Estimated by a model fitted to DFT

At the ML-estimated r2SCAN+rVV10 level, Pd₂Si(0001) [P-62m] on Al₄C₃(0001) [R-3m] (remark: this method failed a lab check: work of separation) shows a work of separation of 2 J/m².
At the ML-estimated r2SCAN+rVV10 level, I41/amd Sn(110) on Pmmn TaNi3(010) shows a work of separation of 3.6 J/m².